A fitted model's guesses for known or invented materials (not simulated directly).

ML-r2SCAN meta-GGA predicts that the CdZnTe2(110)/VAu2 interface has an interface energy of 0.71 J/m2.
ML-r2SCAN meta-GGA gives the InGaAs2(110)/ScAs interface an interface energy of 0.77 J/m2.
ML-r2SCAN meta-GGA predicts that the ZnS(001)/V4As3 interface has an interface energy of 1.01 J/m2.
ML-r2SCAN meta-GGA predicts that the BAs(001)/RhIn interface has an interface energy of 0.76 J/m2.
ML-r2SCAN meta-GGA gives the CdTe(001)/LaZn4 interface an interface energy of -0.39 J/m2.
ML-r2SCAN meta-GGA predicts that the CdTe(001)/Ni2B interface has an interface energy of 1.42 J/m2.
ML-r2SCAN meta-GGA predicts that the c-BN(001)/VCoSi interface has an interface energy of 4.46 J/m2.
ML-r2SCAN meta-GGA gives the Ge(001)/Ru2Si interface an interface energy of 0.80 J/m2.
ML-r2SCAN meta-GGA gives the c-BN(110)/PdZn interface an interface energy of 4.02 J/m2.
ML-r2SCAN meta-GGA gives ReB2 on Ge(111) an interface energy of 2.53 J/m2.
ML-r2SCAN meta-GGA predicts that the GaAs(110)/Nb2AlC interface has an interface energy of 0.47 J/m2.
ML-r2SCAN meta-GGA predicts that Sr5Ge3 on AlGaN2(0001) has an interface energy of 1.09 J/m2.
ML-r2SCAN meta-GGA gives Pt2Si on ZnSe(110) an interface energy of 1.25 J/m2.
ML-r2SCAN meta-GGA predicts that the CdTe(110)/ZrH interface has an interface energy of 0.16 J/m2.
ML-r2SCAN meta-GGA predicts that the diamond(001)/TiC interface has an interface energy of 3.82 J/m2.
ML-r2SCAN meta-GGA predicts that the F-terminated diamond(111)/NiZn interface has an interface energy of -4.35 J/m2.
ML-r2SCAN meta-GGA gives Rh3Te2 on AlGaN2(0001) an interface energy of 1.59 J/m2.
ML-r2SCAN meta-GGA gives the N-terminated diamond(110)/TiSi interface an interface energy of 4.46 J/m2.
ML-r2SCAN meta-GGA predicts that the InAs(110)/TaPd3 interface has an interface energy of 0.57 J/m2.
ML-r2SCAN meta-GGA gives the O-terminated diamond(001)/TaPt2 interface an interface energy of -1.71 J/m2.
ML-r2SCAN meta-GGA gives the SiGe(001)/Hf interface an interface energy of -0.95 J/m2.
ML-r2SCAN meta-GGA predicts that the ZnSe(001)/PtSb interface has an interface energy of 0.86 J/m2.
ML-r2SCAN meta-GGA predicts that VPd2 on ZnTe(110) has an interface energy of 0.65 J/m2.
ML-r2SCAN meta-GGA gives the AlP(001)/PdZn interface an interface energy of 0.99 J/m2.